These calculated values have been blurred a little, so none is exact

Compound; Symmetry; System; Theory; Remark; Result
zinc-blende BAs; -; +1 state of Au atom at an interstitial site; approximate r2SCAN; -; rate-limiting migration barrier (in all three dimensions) 0.52 eV
HfZrO4; -; mobile interstitial Cr [+3], ordered ferroelectric, unpaired electrons: 3; approximate r2SCAN; -; migration barrier (along [1 0 0]) 3.87 eV
fluorite-type CaF2; -; vanadium hopping between interstitial positions, triply positive, unpaired electrons: 2; approximate DFT-HSE06; r2SCAN's barrier changed by -0.44 eV from the smaller supercell to the larger, so it may not be converged in the cell's size; migration energy (Em) for three-dimensional transport 1.84 eV
Al2O3; C2/m; La migration by the interstitial mechanism, θ-phase, charge +3; approximate HSE06; -; energy barrier for diffusion (excluding formation) (along [0 1 0]) 1.41 eV
GeO2; P42/mnm; Mn on interstitial sites carrying total charge +1, rutile, unpaired electrons: 4; approximate r2SCAN; At the lowest form or the saddle a carrier is only weakly bound, and spreads over much of the supercell; migration barrier (along [0 0 1]) 1.17 eV
HfO2; Pca21; interstitial Mo atom with charge +2, polar orthorhombic; approximate r2SCAN; "If the spin changes on the way, to 2 unpaired electrons, the barrier in r2SCAN could be as low as 2.79 eV; If the spin changes on the way, to 2 unpaired electrons, the barrier in HSE06 could be as low as 2.98 eV"; migration energy (along [1 0 0]) 3 eV
AlN; P63mc; vacancy-mediated Be diffusion, wurtzite, on Al's site, paired with a vacancy of Al, charge -4; approximate HSE06; The guest and the vacancy have formal charges of one sign, so they may repel, and be kept together only by the definition; migration barrier (within the (0 0 1) plane) 1.89 eV
zinc-blende GaAs; -; interstitial Mn atoms [+1], unpaired electrons: 4; approximate r2SCAN; -; rate-limiting migration barrier (in all three dimensions) 0.32 eV
ZrO2; -; +4 state of Si_int, monoclinic; approximate HSE06; -; migration barrier (within the (1 0 0) plane) 2.5 eV
SrTiO3; I4/mcm; Li atom at an interstitial site in charge state +1, tetragonal; approximate r2SCAN; -; migration barrier (in all three dimensions) 0.99 eV
HfSiO4; -; Ti on interstitial sites carrying total charge +4, zircon-type; approximate r2SCAN; r2SCAN's barrier changed by +0.55 eV from the smaller supercell to the larger, so it may not be converged in the cell's size; activation energy for migration (along [0 0 1]) 1.43 eV
AlAs; F-43m; In migration by the interstitial mechanism, zinc-blende, charge +1; approximate r2SCAN; -; migration barrier (in all three dimensions) 0.8 eV